- ZnO(0001)/PtPb4 interface: ML-r2SCAN with HSE06 band edges (remark: this method failed a lab check) hole barrier 2.8 eV
- CdS(10-10)/YPt3 interface: ML-r2SCAN with HSE06 band edges (remark: this method failed a lab check) hole barrier 2.0 eV
- PdSb2 on Si(110), with segregated Cl: ML-r2SCAN with HSE06 band edges (remark: this method failed a lab check) hole barrier 0.5 eV
- 4H-SiC(000-1)/PdCoO2 interface: ML-r2SCAN with HSE06 band edges (remark: this method failed a lab check) hole barrier 1.5 eV
- H-terminated diamond(111)/Be interface: ML-r2SCAN with HSE06 band edges (remark: this method failed a lab check) hole barrier 0.5 eV
- SiGe(100)/Fe interface: ML-r2SCAN with HSE06 band edges (remark: this method failed a lab check) hole barrier 0.3 eV
- VAu2 on diamond(001): ML-r2SCAN with HSE06 band edges (remark: this method failed a lab check) hole barrier 1.2 eV
- MoNi3 on c-BN(001): ML-r2SCAN with HSE06 band edges (remark: this method failed a lab check) hole barrier 2.3 eV
- diamond(111)/Zr3In interface: ML-r2SCAN with HSE06 band edges (remark: this method failed a lab check) hole barrier 1.4 eV
- diamond(111)/Rh3Se8 interface: ML-r2SCAN with HSE06 band edges (remark: this method failed a lab check) hole barrier 1.3 eV
- Ni2P on Si(001), with segregated N: ML-r2SCAN with HSE06 band edges (remark: this method failed a lab check) hole barrier 0.5 eV
- BP(110)/MoNi3 interface: ML-r2SCAN with HSE06 band edges (remark: this method failed a lab check) hole barrier 0.6 eV